Machine-learning estimates, not calculations

tetragonal TiAl(001) on cubic ZnGa2O4(100) / estimated r2SCAN+rVV10 (remark: this method failed a lab check: work of separation) / ideal work of separation (W_sep): 4.3 J m⁻²
B2 SmRh(111) on hexagonal NbSe2(0001) / estimated r2SCAN+rVV10 / ideal work of separation (W_sep): 2.18 J m⁻²